Formula, Symmetry, System, Theory, Result
NaSrAsO4, P61, at 300 K, ML-r2SCAN, lattice thermal conductivity without isotope scattering 1.29 W/mK
tetragonal Cu2InBTe4, "I-42m, no. 121", temperature: 300, ML-r2SCAN+rVV10, r2SCAN-BTE orientationally averaged lattice thermal conductivity at room temperature in the isotopically pure limit 8.3 W/mK
cubic LiWIn26P26, "F-43m, no. 216", temperature: 300, ML-r2SCAN, r2SCAN-BTE orientationally averaged lattice thermal conductivity at room temperature in the isotopically pure limit 16.0 W/mK
trigonal Rb2Np(PO4)2, "P-3, no. 147", temperature: 300 K, ML-r2SCAN, lattice thermal conductivity without isotope scattering 1.33 W/mK
orthorhombic thallium triiodide (TlI3), "Pnma, no. 62", temperature: 300 K, ML-r2SCAN+rVV10, lattice thermal conductivity without isotope scattering 0.282 W/mK
Li2PdO3, C2/m, at 300 K, ML-r2SCAN, lattice thermal conductivity without isotope scattering 5.9 W/mK
La2GeO4(CO3), P-1, at 300 K, ML-r2SCAN, lattice thermal conductivity without isotope scattering 2.12 W/mK
trigonal Hf2Ti2CdN6, "P-31c, no. 163", temperature: 300, ML-r2SCAN, r2SCAN-BTE orientationally averaged lattice thermal conductivity at room temperature in the isotopically pure limit 4.0 W/mK
tetragonal K2Cd2AsI3, "P-4m2, no. 115", temperature: 300 K, ML-r2SCAN+rVV10, lattice thermal conductivity without isotope scattering 0.52 W/mK
tetragonal NaPuF4, "P4/mmm, no. 123", temperature: 300 K, ML-r2SCAN+U, lattice thermal conductivity without isotope scattering 3.3 W/mK
orthorhombic Mg3S2Se, "Cmc2_1, no. 36", temperature: 300, ML-r2SCAN+rVV10, r2SCAN-BTE orientationally averaged lattice thermal conductivity at room temperature in the isotopically pure limit 13.0 W/mK
orthorhombic AgMg2PSe4, "Pmn2_1, no. 31", -, ML-r2SCAN, r2SCAN-BTE orientationally averaged lattice thermal conductivity at room temperature in the isotopically pure limit 1.15 W/mK
rhombohedral HgCd4Te5, "R3m, no. 160", temperature: 300 K, ML-r2SCAN+rVV10, lattice thermal conductivity without isotope scattering 1.32 W/mK
orthorhombic Zn2Al2O5, "Imm2, no. 44", temperature: 300, ML-r2SCAN, r2SCAN-BTE orientationally averaged lattice thermal conductivity at room temperature in the isotopically pure limit 20.9 W/mK
monoclinic RbTlO, "C2/m, no. 12", temperature: 300 K, ML-r2SCAN+rVV10, lattice thermal conductivity without isotope scattering 1.96 W/mK
monoclinic Ag2B2SeS3, "C2, no. 5", temperature: 300 K, ML-r2SCAN+rVV10, lattice thermal conductivity without isotope scattering 1.30 W/mK
monoclinic Sc3InS6, "C2, no. 5", temperature: 300, ML-r2SCAN, r2SCAN-BTE orientationally averaged lattice thermal conductivity at room temperature in the isotopically pure limit 2.29 W/mK
cubic BeSe2, "Pa-3, no. 205", temperature: 300, ML-r2SCAN+rVV10, r2SCAN-BTE orientationally averaged lattice thermal conductivity at room temperature in the isotopically pure limit 6.9 W/mK
CoPS, Pbca, temperature: 300, ML-r2SCAN, r2SCAN-BTE orientationally averaged lattice thermal conductivity at room temperature in the isotopically pure limit 40 W/mK
monoclinic Ra3MoWO9, "Cm, no. 8", temperature: 300 K, ML-r2SCAN+U, lattice thermal conductivity without isotope scattering 1.26 W/mK
tetragonal Zn2GeSiAs4, "I-4, no. 82", -, ML-r2SCAN+rVV10, r2SCAN-BTE orientationally averaged lattice thermal conductivity at room temperature in the isotopically pure limit 21.1 W/mK
tetragonal BePt4S5, "P4_2/m, no. 84", -, ML-r2SCAN+rVV10, r2SCAN-BTE orientationally averaged lattice thermal conductivity at room temperature in the isotopically pure limit 29.1 W/mK
monoclinic strontium metaphosphate (SrP2O6), "P2_1, no. 4", temperature: 300 K, ML-r2SCAN+rVV10, lattice thermal conductivity without isotope scattering 1.45 W/mK
orthorhombic PbInBr2Cl, "Cmcm, no. 63", temperature: 300, ML-r2SCAN+rVV10, r2SCAN-BTE orientationally averaged lattice thermal conductivity at room temperature in the isotopically pure limit 0.51 W/mK
BaNdGaO4, P212121, at 300 K, ML-r2SCAN, lattice thermal conductivity without isotope scattering 2.41 W/mK
monoclinic SrCaMnFeO5, "C2, no. 5", temperature: 300 K, ML-r2SCAN+U, lattice thermal conductivity without isotope scattering 3.5 W/mK
monoclinic FeTi4(AsO4)6, "P2_1, no. 4", temperature: 300 K, ML-r2SCAN+U, lattice thermal conductivity without isotope scattering 1.65 W/mK
triclinic NiGeO3, "P-1, no. 2", temperature: 300 K, ML-r2SCAN+U, lattice thermal conductivity without isotope scattering 10.4 W/mK
orthorhombic Ba4AsTe2I, "Pmn2_1, no. 31", temperature: 300, ML-r2SCAN+rVV10, r2SCAN-BTE orientationally averaged lattice thermal conductivity at room temperature in the isotopically pure limit 1.27 W/mK
orthorhombic SrLa2CoO6, "Cmc2_1, no. 36", temperature: 300 K, ML-r2SCAN+U, lattice thermal conductivity without isotope scattering 2.59 W/mK
monoclinic AlSe2, "C2/m, no. 12", -, ML-r2SCAN+rVV10, r2SCAN-BTE orientationally averaged lattice thermal conductivity at room temperature in the isotopically pure limit 7.6 W/mK
Sr3MgPtO6, R-3c, at 300 K, ML-r2SCAN, lattice thermal conductivity without isotope scattering 5.3 W/mK